At the ML-r²SCANh level, Zn2Cu3P2S3O20 (space group P2/c) shows a static relative permittivity of 7.7.